Machine-learning estimates, not calculations

Calculations on the tetragonal TiSb2(101)/α-Pt2Si(101) interface with ML-predicted r2SCAN+rVV10 yield a work of separation per unit area of 2.1 J/m².